Learned estimates of DFT results (not calculations).

Task: estimate the ML-r2SCAN+U result for Ba₅In₈Mn₄O₂₁ (space group #87).
Answer: F_vib(600 K) -92 meV atom⁻¹

Q: What does ML-r2SCAN give for Ac₃LaTe₂O₄ (space group #12)?
A: The F_vib(600 K) is -154 meV atom⁻¹.

Task: estimate the ML-r2SCAN result for Y₂Ag₂O₂SeTe (space group #99).
Answer: F_vib(600 K) -161 meV atom⁻¹

Q: What does ML-r2SCAN give for Nb5Cr3 (space group I4/mcm)?
A: The F_vib(600 K) is -142 meV atom⁻¹.

Task: estimate the ML-r2SCAN result for Sn3As4 (space group P-43m).
Answer: F_vib(600 K) -190 meV atom⁻¹

Q: What does ML-r2SCAN give for Zr₃Ti₂SiB₆ (space group #164)?
A: The F_vib(600 K) is -13 meV atom⁻¹.

Task: estimate the ML-r2SCAN result for Fe4ON3 (space group Pm-3m).
Answer: F_vib(600 K) -57 meV atom⁻¹

Task: estimate the ML-r2SCAN result for MgZr₆Ga₆Si₈Ag₁₃ (space group #115).
Answer: F_vib(600 K) -159 meV atom⁻¹

Q: What does ML-r2SCAN give for RbSr4NbRuO9 (space group Pc)?
A: The F_vib(600 K) is -86 meV atom⁻¹.

Task: estimate the ML-r2SCAN+U result for Sr₄Mn₃O₁₀ (space group #64).
Answer: F_vib(600 K) -59 meV atom⁻¹

Task: estimate the ML-r2SCAN result for HfNb₇NiSn₇O₂₄ (space group #8).
Answer: F_vib(600 K) -72 meV atom⁻¹

Q: What does ML-r2SCAN give for C₁₅H₁₈N₂O₅ (space group #7)?
A: The F_vib(600 K) is 141 meV atom⁻¹.

Task: estimate the ML-r2SCAN result for LiAl₂TaO₆ (space group #146).
Answer: F_vib(600 K) -6 meV atom⁻¹

Q: What does ML-r2SCAN+U give for BaFeGe2F8 (space group P-1)?
A: The F_vib(600 K) is -129 meV atom⁻¹.

Task: estimate the ML-r2SCAN result for Ti₄Mg (space group #64).
Answer: F_vib(600 K) -126 meV atom⁻¹

Q: What does ML-r2SCAN+U give for RbK₂Mn₂F₇ (space group #125)?
A: The F_vib(600 K) is -145 meV atom⁻¹.

Q: What does ML-r2SCAN+U give for LiV₆FeCu₃AsO₂₂ (space group #2)?
A: The F_vib(600 K) is -35 meV atom⁻¹.

Task: estimate the ML-r2SCAN result for Tm2Zr2O7 (space group Fd-3m).
Answer: F_vib(600 K) -74 meV atom⁻¹

Q: What does ML-r2SCAN give for Hf₃S₄ (space group #115)?
A: The F_vib(600 K) is -130 meV atom⁻¹.

Q: What does ML-r2SCAN give for Ru₂NbGe (space group #225)?
A: The F_vib(600 K) is -152 meV atom⁻¹.

Q: What does ML-r2SCAN give for Lu₆Zr₂₇Zn₇N₂₇ (space group #194)?
A: The F_vib(600 K) is -76 meV atom⁻¹.

Task: estimate the ML-r2SCAN result for La₃(TeO₆)(BO₃) (space group #173).
Answer: F_vib(600 K) -46 meV atom⁻¹

Q: What does ML-r2SCAN+U give for CuMn₂(VO₄)₂ (space group #45)?
A: The F_vib(600 K) is -47 meV atom⁻¹.

Q: What does ML-r2SCAN give for Sr₃Mg₂Au₁₀O₂₀ (space group #88)?
A: The F_vib(600 K) is -69 meV atom⁻¹.

Task: estimate the ML-r2SCAN result for CaCr2Ni20 (space group Fd-3m).
Answer: F_vib(600 K) -122 meV atom⁻¹

Q: What does ML-r2SCAN give for Ti₄SiC₃ MAX phase?
A: The F_vib(600 K) is -15 meV atom⁻¹.

Q: What does ML-r2SCAN give for RuAlI₆ (space group #148)?
A: The F_vib(600 K) is -234 meV atom⁻¹.

Q: What does ML-r2SCAN give for BaB₂O₂(OH)₄ (space group #15)?
A: The F_vib(600 K) is 89 meV atom⁻¹.

Task: estimate the ML-r2SCAN+U result for CoGeF6 (space group P-1).
Answer: F_vib(600 K) -65 meV atom⁻¹

Q: What does ML-r2SCAN+U give for MoAgF₆ (space group #148)?
A: The F_vib(600 K) is -136 meV atom⁻¹.

Q: What does ML-r2SCAN give for CaAl2SeO6 (space group P1)?
A: The F_vib(600 K) is -15 meV atom⁻¹.

Task: estimate the ML-r2SCAN+rVV10 result for Na3(TeO3)(OH) (space group P21/m).
Answer: F_vib(600 K) -55 meV atom⁻¹